CuGeS4 in C2/m by ML-r²SCAN+rVV10 → elastic constant (C66) 20 GPa
Y8P4S3 in C2/m, monoclinic by ML-r²SCAN → width of hyperbolic range 0.00 eV
Pu2Ti3GeO12 in R3, rhombohedral by ML-r²SCAN shifted to the HSE06 gap with spin–orbit coupling → onset of direct absorption at 10 per μm 4.0 eV
BaSr8In3Bi3As9 in P3, trigonal by ML-r²SCAN+rVV10 → permittivity at 633 nm (ε1) 12